Machine-learning estimates, not calculations

Formula  Symmetry  Case  Method  Migration barrier [eV]
tetragonal ZrO2  P4_2/nmc  diffusion of interstitial In, 3+ charge state  estimated HSE06  2.05
θ-Al2O3  C2/m  diffusion of interstitial Ru, 2+ charge state  ML-predicted HSE06  1.29
bixbyite Y2O3  Ia-3  diffusion of interstitial N, 1- charge state  ML-estimated r2SCAN  1.45
SiC  F-43m  S migration by the vacancy mechanism, 3C, on Si's site, paired with a vacancy of Si, charge -2  surrogate HSE06  4.6
ZrSiO4  I41/amd  C migration by the interstitial mechanism, zircon-type, charge -2  ML-predicted HSE06  1.54
ZnTe  -  diffusion of interstitial Al, neutral charge state  ML-r2SCAN  0.97
ZnSe  F-43m  Co migration by the interstitial mechanism, zinc-blende, charge +2  ML-r2SCAN  0.4
GaP  F-43m  vanadium migration by the interstitial mechanism, zinc-blende, charge +2  surrogate r2SCAN  1.45